According to ML-r2SCAN, Sr2ScRu4Sn3 in P-4m2 has an energy of the lowest-lying plasmon of 13.4 eV.
According to ML-r2SCAN, orthorhombic Ag5Ga5Zn20Al4 in Fmmm has an energy of the lowest-lying plasmon of 12.2 eV.
At the ML-r2SCAN level, LaYC4 in C2/m shows an energy of the lowest-lying plasmon of 2.6 eV.
According to ML-r2SCAN, monoclinic Zn7Mn4Ba3 in C2/m has an energy of the lowest-lying plasmon of 10.6 eV.
According to ML-r2SCAN, tetragonal Zn3TiNb2 in P4/mmm has an energy of the lowest-lying plasmon of 16.5 eV.
At the ML-r2SCAN level, cubic Os13Y in Fm-3c shows an energy of the lowest-lying plasmon of 16.1 eV.
At the ML-r2SCAN level, trigonal AlPd2Sc2 in P3m1 shows an energy of the lowest-lying plasmon of 12.8 eV.
According to ML-r2SCAN, orthorhombic Mo4Nb3Li3B20 in Immm has an energy of the lowest-lying plasmon of 22.6 eV.
According to ML-r2SCAN, rhombohedral GaZn2Ir4 in R-3m has an energy of the lowest-lying plasmon of 18.9 eV.
At the ML-r2SCAN level, Mg4Ag5Sn6 in R3m shows an energy of the lowest-lying plasmon of 11.6 eV.
At the ML-r2SCAN level, tetragonal ordered Mg0.5Zn0.5La in I4/mmm shows an energy of the lowest-lying plasmon of 11.0 eV.
At the ML-r2SCAN level, hexagonal Al2Ni7Th3 in P6_3/mmc shows an energy of the lowest-lying plasmon of 14.7 eV.
According to ML-r2SCAN, Ba2CuS in R-3m has an energy of the lowest-lying plasmon of 6.5 eV.
According to ML-r2SCAN, trigonal ordered Hf0.5Ti1.5GeS in P3m1 has an energy of the lowest-lying plasmon of 19.9 eV.
At the ML-r2SCAN level, hexagonal V2BSn in P6_3/mmc shows an energy of the lowest-lying plasmon of 17.5 eV.
At the ML-r2SCAN level, tetragonal SrHfP2Pt2 in I-4m2 shows an energy of the lowest-lying plasmon of 15.8 eV.